Surrogate-model predictions for known or invented materials

Within ML-DFT (r2SCAN), an amorphous SiO2–HfO2 dielectric stack incorporating a layer of Th–Mo–O with cation fractions of 75% Th and 25% Mo (remark: a learned potential made the glass; this method failed a lab check; the HfO2 is largely crystalline) is found to have a ΔV_th of -0.314 V.
Within ML-DFT (r2SCAN), an isolated Pd solute atom in yttrium (Y) (No. 229) is found to have an enthalpy of solution from the pure element of -1.14 eV.